Surrogate-model predictions

compound & functional & remark & work of separation W$_{sep}$ [J/m²] \\
\hline
L10 MnPt (101) deposited on trigonal SnS$_{2}$ (0001) & ML-r²SCAN+rVV10 & this method failed a lab check: work of separation & 1.44 \\
Pt (111) coating on TiC (001) (rock salt structure) & ML-r²SCAN+rVV10 & this method has passed no lab check, and failed one on pairs that react & 3.23 \\
tetragonal TaMoN (001) deposited on tetragonal TiAl$_{3}$ (001) & ML-r²SCAN+rVV10 & - & 2.21 \\
tetragonal TiAl (001) deposited on orthorhombic Bi$_{2}$TeO$_{5}$ (100) & ML-r²SCAN+rVV10 & this method failed a lab check: work of separation & 3.93 \\